Predictions of a model fitted to DFT for known or invented materials (not simulated directly).

We ran ML-r²SCAN+rVV10 with HSE06 band edges on SrTiO<sub>3</sub>(100) on a GaS(0001) substrate and found that its valence band discontinuity ΔE<sub>v</sub> (positive if higher in SrTiO<sub>3</sub>) is -0.48 eV.
We ran ML-r2SCAN meta-GGA on orthorhombic Ca<sub>3</sub>CoIn<sub>13</sub>La<sub>4</sub>Rh (Amm2) and found that its shear modulus of elasticity is 31.6 GPa.